SrCu3Al2 (P6/mmm, #191) was studied in ML-r2SCAN, where its plasma frequency equals 5.32 eV.
the AgCo2GaTe4(102) surface (I-42m, #121) was studied in ML-r2SCAN+rVV10, where its ionization potential equals 5.17 eV.
Within ML-r2SCAN+rVV10 with HSE06 band edges, a film of cubic La2Hf2O7(110) on monoclinic ScAl3N4(010) [wurtzite (11-20)] is found to have a valence offset (film less substrate) of -1.01 eV.
BaGa2B2O7 (Cmcm, #63) was studied in ML-DD-r2SCANH with spin-orbit coupling, where its estimated band gap equals 7.93 eV.